crystal	space group	functional	width of the hyperbolic region [eV]
Pd3Al2S2	R-3m	ML-r2SCAN	0.000